Fm-3m YH2(110) on P-3m1 HfS2(0001) by ML-r2SCAN+rVV10 with HSE06 band edges (remark: this method failed a lab check) -> Schottky barrier Φn 0.26 eV
K5AuP2 (space group P63/mmc), Ba on Au's site, in the growth that favours it most by ML-r2SCAN+rVV10 with HSE06 band edges (remark: further charges may be stable) -> defect formation energy E^f for a mid-gap Fermi level 1.73 eV
Ti33Ge2Sb13 (space group I422), neutral Ti vacancy, Ti-rich by ML-r2SCAN -> E_form -0.10 eV
ScPd2Ga contact to ZnO(000-1) by ML-r2SCAN -> specific interface energy γi -2.78 J/m²
Bi2Se3(0001) [R-3m] with a ScN(100) [Fm-3m] overlayer, coincidence cell 2 by ML-r2SCAN+rVV10 with HSE06 band edges -> VBM of ScN relative to Bi2Se3 1.02 eV
Zn2V2O7 (space group C2/m), Zn migration by the vacancy mechanism, charge: 2, path: the easiest by ML-HSE06 on a learned potential's paths -> E_mig 0.79 eV
Ag2MgGeO4 (space group I-4), substitutional cobalt impurity at the magnesium site by ML-r2SCAN with HSE06 band edges (remark: further charges may be stable) -> (+/0) thermodynamic transition level above the valence band edge 1.25 eV
amorphous Te38Al32Mo22Zr8 oxynitride with 44% N by ML-r2SCAN with HSE06's shift (remark: a learned potential made the glass; this method failed a lab check) -> estimated optical band gap (Tauc) 2.84 eV
W9C (space group C2/m) by ML-r2SCAN -> E_form 0.04 eV/atom
SiS2(100) [Ibam] covered by GaAs(111)B [F-43m] by ML-r2SCAN+rVV10 (remark: this method failed a lab check) -> interface separation energy 0.23 J/m²
Pd2Si on SiGe(001) by ML-r2SCAN -> specific interface energy γi 0.96 J/m²
Sn2(BF4)F3 (space group P213), at 300 K by ML-r2SCAN -> phonon thermal conductivity of the isotopically pure crystal 0.48 W m⁻¹ K⁻¹
Hf3Ge4 (space group R-3m) by ML-r2SCAN+rVV10 -> estimated band gap Eg 0.00 eV
MnPd4Au (space group Cmmm) by ML-r2SCAN -> E_form -0.28 eV/atom
Cu2CdSiTe4 (space group Pmn21) by ML-HSE06 -> estimated band gap Eg 1.39 eV
Rb9V3I8F16 (space group P63mc) by ML-r2SCAN+U (remark: without LO-TO splitting) -> highest-frequency Γ mode without LO–TO splitting 614 1/cm
Mg0.55B0.45O0.774N0.301 glass by ML-r2SCAN+rVV10 (remark: a learned potential made the glass) -> gravimetric density 2.61 g/cm^3
SrCrSn(PO4)3 (space group R-3) by ML-r2SCAN+U (remark: without LO-TO splitting) -> highest-frequency Γ mode without LO–TO splitting 1219 1/cm
Si0.46875Ge0.5Sn0.03125/Si1−xGex (x = 0.625) heterostructure grown on Ge(110) by ML-HSE06 + spin-orbit coupling (remark: this method failed a lab check) -> VBM of Si0.46875Ge0.5Sn0.03125 relative to Si0.375Ge0.625 -0.04 eV
Tl2Pb2Br3Cl7 (space group P-1) by ML-HSE06 -> estimated band gap Eg 3.22 eV
GeCrO4 (space group Pnma) by ML-r2SCAN and r2SCAN+rVV10 -> εs 16.7
Mg4Ta2O9(0001) [P-3c1] with a BaF2(110) [Fm-3m] overlayer by ML-r2SCAN+rVV10 with HSE06 band edges -> VBM of BaF2 relative to Mg4Ta2O9 -2.34 eV
YAG (space group Ia-3d), oxygen self-interstitial, in the growth that favours it most by ML-r2SCAN with HSE06 band edges (remark: further charges may be stable) -> defect formation energy E^f for a mid-gap Fermi level 3.17 eV
yttrium indium oxide(0001) (space group R-3), from the bulk band edges by ML-HSE06 -> ionisation energy 6.66 eV
Sr3In2Ga9 (space group Immm) by ML-r2SCAN -> free-carrier plasma frequency 4.47 eV
La2Sn2O5 (space group P21/m) by ML-r2SCAN+rVV10 -> conduction-band effective mass 0.78 m0
InAs/Zn0.1875Cd0.5Mg0.3125S0.4375Se0.5625 heterostructure grown on InP(001) by ML-HSE06 + spin-orbit coupling (remark: this method failed a lab check) -> VBM of InAs relative to Zn0.1875Cd0.5Mg0.3125S0.4375Se0.5625 1.42 eV
P63/mmc MoS2(0001) on Fm-3m Ar(110) by ML-r2SCAN+rVV10 with HSE06 band edges -> VBM of MoS2 relative to Ar 5.39 eV
TbPt2Zn4(110) (space group P42/mnm) by ML-r2SCAN -> specific surface energy 1.30 J/m²
Co(0001) on B-terminated TaB2(0001) by ML-r2SCAN+rVV10 (remark: this method failed a lab check) -> work of interfacial separation per unit area 4.07 J/m²
Sr2TaN3 (space group C2/c), substitutional tin impurity at the tantalum site, in the growth that favours it most by ML-r2SCAN with HSE06 band edges (remark: further charges may be stable) -> defect formation energy E^f for a mid-gap Fermi level 1.43 eV
RbCs2LiGe3Sb(011) (space group P212121) by ML-r2SCAN -> specific surface energy 0.22 J/m²